Machine-learning estimates for known or invented materials (not simulated directly):

When ReWF8 (P-1) (at 300 K) is calculated with ML-r2SCAN+U+rVV10, the lattice thermal diffusivity (D_lat) is 0.76 mm²/s.